Surrogate-model predictions

At the surrogate HSE level, Al on Ga's site next to interstitial Mn in beta-Ga2O3 in C2/m (remark: shallow levels aren't counted) shows a (2+/3+) level relative to the valence band maximum of 1.37 eV. At the ML-estimated HSE level, Cl on O's site next to interstitial Ni in monoclinic ZrO2 in P21/c (remark: shallow levels aren't counted) shows a (-/0) level relative to the valence band maximum of 4.8 eV. According to surrogate HSE, Y replacing Ce paired with Ga replacing O (Y$_\text{Ce}$–Ga$_\text{O}$) in ceria (CeO$_{2}$) in Fm-3m (remark: shallow levels aren't counted) has a (2+/4+) level relative to the valence band maximum of 1.83 eV. At the ML-HSE level, a N self-interstitial paired with Ba replacing Al (N$_\text{i}$–Ba$_\text{Al}$) in w-AlN (remark: shallow levels aren't counted) shows a (2-/-) level relative to the valence band maximum of 3.48 eV. At the ML-HSE level, Y replacing Sc paired with Be replacing Sc (Y$_\text{Sc}$–Be$_\text{Sc}$) in cubic Sc$_{2}$O$_{3}$ in Ia-3 (remark: shallow levels aren't counted) shows a (-/0) level relative to the valence band maximum of 1.14 eV. According to ML-predicted HSE, Na replacing Si paired with C replacing Si (Na$_\text{Si}$–C$_\text{Si}$) in α-quartz SiO$_{2}$ (remark: shallow levels aren't counted) has a (-/0) level relative to the valence band maximum of 2.14 eV. At the ML-predicted HSE level, a Si self-interstitial paired with S replacing N (Si$_\text{i}$–S$_\text{N}$) in orthorhombic Si$_{2}$N$_{2}$O in Cmc2$_{1}$ (remark: shallow levels aren't counted) shows a (3-/-) level relative to the valence band maximum of 6.38 eV. According to surrogate HSE, Ga on O's site next to La on Al's site in α-Al2O3 in R-3c (remark: shallow levels aren't counted) has a (0/+) level relative to the valence band maximum of 3.93 eV. According to ML-HSE, Sb replacing B paired with K replacing B (Sb$_\text{B}$–K$_\text{B}$) in h-BN in P6$_{3}$/mmc (remark: shallow levels aren't counted) has a (-/0) level relative to the valence band maximum of 3.63 eV. According to surrogate HSE, Ti replacing Ga paired with Sn replacing Ga (Ti$_\text{Ga}$–Sn$_\text{Ga}$) in zinc blende GaP in F-43m (remark: shallow levels aren't counted) has a (+/2+) level relative to the valence band maximum of 0.66 eV. According to ML-estimated HSE, Y replacing Hf paired with As replacing O (Y$_\text{Hf}$–As$_\text{O}$) in monoclinic HfO$_{2}$ (remark: shallow levels aren't counted) has a (4+/6+) level relative to the valence band maximum of 1.09 eV. At the ML-HSE level, an interstitial Be atom paired with Ti replacing Zn (Be$_\text{i}$–Ti$_\text{Zn}$) in zinc blende ZnS (remark: shallow levels aren't counted) shows a (+/2+) level relative to the valence band maximum of 2.35 eV. At the ML-predicted HSE level, P replacing N paired with Br replacing N (P$_\text{N}$–Br$_\text{N}$) in wurtzite GaN in P6$_{3}$mc (remark: shallow levels aren't counted) shows a (0/2+) level relative to the valence band maximum of 2.87 eV. At the ML-predicted HSE level, an interstitial C atom paired with Ca replacing Mo (C$_\text{i}$–Ca$_\text{Mo}$) in molybdenite (MoS$_{2}$) in P6$_{3}$/mmc (remark: shallow levels aren't counted) shows a (-/0) level relative to the valence band maximum of 1.24 eV. According to estimated HSE, Zr replacing Ge paired with Si replacing O (Zr$_\text{Ge}$–Si$_\text{O}$) in quartz-type GeO$_{2}$ (remark: shallow levels aren't counted) has a (0/+) level relative to the valence band maximum of 3.06 eV. According to ML-HSE, an interstitial H atom paired with a substitutional B dopant (H$_\text{i}$–B$_\text{C}$) in cubic diamond (C) (remark: shallow levels aren't counted) has a (-/0) level relative to the valence band maximum of 3.82 eV. According to surrogate HSE, Sn replacing Ti paired with I replacing O (Sn$_\text{Ti}$–I$_\text{O}$) in tetragonal TiSrO$_{3}$ in I4/mcm (remark: shallow levels aren't counted) has a (+/3+) level relative to the valence band maximum of 0.68 eV. At the ML-predicted HSE level, a substitutional Zn dopant paired with a substitutional Lu dopant (Zn$_\text{Ge}$–Lu$_\text{Ge}$) in diamond-cubic Ge (remark: shallow levels aren't counted) shows a (-/0) level relative to the valence band maximum of 0.17 eV. At the ML-HSE level, Pd on Si's site next to interstitial F in 3C-SiC in F-43m (remark: shallow levels aren't counted) shows a (-/0) level relative to the valence band maximum of 1.2 eV. At the ML-predicted HSE level, Ti replacing Ga paired with Si replacing As (Ti$_\text{Ga}$–Si$_\text{As}$) in zinc blende GaAs in F-43m (remark: shallow levels aren't counted) shows a (-/0) level relative to the valence band maximum of 1.15 eV. At the ML-HSE level, an interstitial H atom paired with Lu replacing Ti (H$_\text{i}$–Lu$_\text{Ti}$) in anatase TiO$_{2}$ in I4$_{1}$/amd (remark: shallow levels aren't counted) shows a (0/+) level relative to the valence band maximum of 0.85 eV. According to ML-estimated HSE, Sn replacing Si paired with C replacing Si (Sn$_\text{Si}$–C$_\text{Si}$) in β-Si$_{3}$N$_{4}$ (remark: shallow levels aren't counted) has a (0/+) level relative to the valence band maximum of 0.6 eV. At the ML-HSE level, N on O's site next to interstitial C in HfZrO4 in Pc (an ordered alloy) (remark: shallow levels aren't counted) shows a (3+/7+) level relative to the valence band maximum of 0.97 eV. At the surrogate HSE level, a vacancy of Ge next to interstitial K in zinc-blende SiGe in F-43m (an ordered alloy) (remark: shallow levels aren't counted) shows a (-/0) level relative to the valence band maximum of 0.35 eV. At the estimated HSE level, an interstitial C atom paired with Mo replacing W (C$_\text{i}$–Mo$_\text{W}$) in tungstenite (WS$_{2}$) in P6$_{3}$/mmc (remark: shallow levels aren't counted) shows a (0/+) level relative to the valence band maximum of 0.7 eV. According to estimated HSE, As replacing O paired with Al replacing Sn (As$_\text{O}$–Al$_\text{Sn}$) in tetragonal rutile SnO$_{2}$ (remark: shallow levels aren't counted) has a (2+/4+) level relative to the valence band maximum of 1.42 eV. At the ML-estimated HSE level, Zn replacing Y paired with Si replacing Y (Zn$_\text{Y}$–Si$_\text{Y}$) in bixbyite Y$_{2}$O$_{3}$ (remark: shallow levels aren't counted) shows a (4-/2-) level relative to the valence band maximum of 5.46 eV. According to ML-estimated HSE, W replacing Al paired with Ge replacing La (W$_\text{Al}$–Ge$_\text{La}$) in rhombohedral perovskite AlLaO$_{3}$ (remark: shallow levels aren't counted) has a (3-/2-) level relative to the valence band maximum of 4.92 eV. According to estimated HSE, Si replacing O paired with Be replacing In (Si$_\text{O}$–Be$_\text{In}$) in c-In$_{2}$O$_{3}$ (remark: shallow levels aren't counted) has a (3+/5+) level relative to the valence band maximum of 1.73 eV. According to estimated HSE, an interstitial Mn atom paired with a substitutional Sn dopant (Mn$_\text{i}$–Sn$_\text{Si}$) in Si-I (remark: shallow levels aren't counted) has a (+/2+) level relative to the valence band maximum of 0.34 eV. According to estimated HSE, an interstitial Cr atom paired with Nb replacing Zn (Cr$_\text{i}$–Nb$_\text{Zn}$) in zinc blende ZnTe (remark: shallow levels aren't counted) has a (0/+) level relative to the valence band maximum of 1.22 eV.